Task: estimate the ML-r2SCAN and r2SCAN+rVV10 result for tetragonal ordered SiSe₀.₅S₁.₅ (space group #137).
Answer: static dielectric constant 5.86

Q: What does ML-r2SCAN on a learned potential's paths give for Sr migration by the vacancy mechanism in SrTb2S4 (space group Pnma) (charge: 1, path: the easiest)?
A: The migration barrier is 1.14 eV.

Q: What does ML-HSE give for interstitial H in TeO2 (space group P-1) (remark: further charges may be stable)?
A: The transition level above valence band (0/-1) is 2.96 eV.

Q: What does ML-r2SCAN+rVV10 give for VSeS (2L) (remark: this method failed a lab check)?
A: The work of separation is 0.350 J/m².

Q: What does ML-r2SCAN+rVV10 give for LaRu3C (space group Pm-3m)?
A: The estimated band gap is 0.00 eV.

Task: estimate the ML-HSE result for a vacancy on the Na sublattice (VNa) in monoclinic NaGaO₂ (space group #8) (remark: further charges may be stable).
Answer: transition level above valence band (0/-1) 0.93 eV

Task: estimate the ML-r²SCAN result for a neutral vacancy on the Zn sublattice (VZn) in orthorhombic TaRh₃Zn₂ (space group #65) (Zn-rich growth conditions).
Answer: formation energy 1.85 eV

Task: estimate the ML-r2SCAN+rVV10 result for trigonal TiS₂(0001) grown on monoclinic Cu₂SnS₃(010) (remark: this method failed a lab check).
Answer: work of separation 0.38 J/m²

Task: estimate the ML-r²SCAN result for orthorhombic KNd(CO₃)₂ (120) (space group #31) (remark: 4f levels left out).
Answer: ionization potential 5.56 eV

Q: What does ML-r2SCAN0 give for triclinic SnZn₆Pd₇F₄₂ (space group #1)?
A: The estimated band gap is 4.36 eV.

Q: What does ML-r²SCAN give for Pt₇Cu deposited on AlAs(001)?
A: The interface energy is -0.94 J/m².

Task: estimate the ML-r2SCAN with HSE06 band edges result for N on the O site (NO) in orthorhombic TiGeO₄ (space group #65) (remark: further charges may be stable).
Answer: transition level above valence band (0/-1) 1.45 eV

Task: estimate the ML-r2SCAN+rVV10 result for monoclinic KAs₂ (312) (space group #12) (from the bulk band edges).
Answer: ionization potential 3.50 eV

Q: What does ML-HSE give for trigonal PaVGeO₆ (space group #149)?
A: The estimated band gap is 2.70 eV.

Task: estimate the ML-HSE result for orthorhombic OsSe₂Cl₁₂ (space group #43).
Answer: estimated band gap 1.58 eV

Q: What does ML-HSE06+D3 give for rhombohedral Sb₄Te₃ (space group #166)?
A: The estimated band gap is 0.00 eV.

Task: estimate the ML-r²SCAN result for orthorhombic BaNaP₃₀H₅ (space group #62).
Answer: hole mass 2.22 m_e

Task: estimate the ML-r²SCAN result for Na2Al2TlGaTe6 (space group P-1).
Answer: electronic permittivity by r2SCAN 6.70

Q: What does ML-r²SCAN give for orthorhombic Pt₂AgIn (space group #38)?
A: The resistivity at 300 K is 5.3 μΩ cm.

Task: estimate the ML model of the study of adsorption in HSE06+D4 (starting from r2SCAN's structures) result for monoclinic Sr₂Bi₂O₅ (122̄) (space group #11).
Answer: adsorption energy of H by HSE06+D4 0.45 eV

Task: estimate the ML-r²SCAN result for orthorhombic MgRuGa (space group #19).
Answer: formation energy -0.30 eV/atom

Task: estimate the ML-r2SCAN+rVV10 result for InGa2As3 (space group Cmc21).
Answer: bulk modulus 69 GPa

Task: estimate the ML-r2SCAN+rVV10 result for glassy Hf₀.₆₅Si₀.₂₉Ti₀.₀₆O₂ (remark: a learned potential made the glass).
Answer: formation energy -3.45 eV/atom

Q: What does ML-r2SCAN+rVV10 give for triclinic Zn₃O₂Se (space group #1)?
A: The shear modulus is 33.0 GPa.